Compound; Symmetry; Functional; Daylight transmission at 10 nm thickness [%]
Ga5CuY2; I4mm, no. 107; ML-r2SCAN; 14.0
Pd3In; I4/m, no. 87; ML-r2SCAN; 26.0
In4CdLa3C3N2; P2/m, no. 10; ML-r2SCAN; 36.4
Pt2Cu3MgTh; P21/m, no. 11; ML-r2SCAN; 26.9
Zn4Ag3Au; P4/mmm, no. 123; ML-r2SCAN; 35.2
Ga2ScAs2; I4/mmm, no. 139; ML-r2SCAN; 23.2
Pd2FeNb; P4/mmm, no. 123; ML-r2SCAN; 12.6
Ca3As2Sb; P63/mcm, no. 193; ML-r²SCAN+rVV10; 58.7
SrGa12Zn5; Immm; ML-r2SCAN; 10.2
SnY4AsSe2; P2/m, no. 10; ML-r2SCAN; 45.5
AuRhLa2; Amm2, no. 38; ML-r2SCAN; 25.7
Ti4GeAl; P4/mcc; ML-r2SCAN; 24.3
WAs; Pnma, no. 62; ML-r2SCAN; 24.0
PdAlMg3; C2/m, no. 12; ML-r2SCAN; 18.0
Si3Fe2N; P4132; ML-r2SCAN; 27.1
CdRu5Co2B2; P4/mbm, no. 127; ML-r2SCAN; 18.6
Sc3CaY3Se8; R-3m, no. 166; ML-r2SCAN; 85.1
HfIrAg2; I4/mmm; ML-r2SCAN; 19.3
Ca3Mn11Zn22Pd3; R-3; ML-r2SCAN; 24.5
In3ZnTi12; P4/mmm, no. 123; ML-r2SCAN; 24.5
Cs2YbNb2O7; I4/mmm; ML-r2SCAN; 95
YRu6Ge6; P6/mmm; ML-r2SCAN; 24.6
Ga2In2Zn2ScZr; P21/m, no. 11; ML-r2SCAN; 15.5
CoCeSi; C2/m, no. 12; ML-r2SCAN; 24.2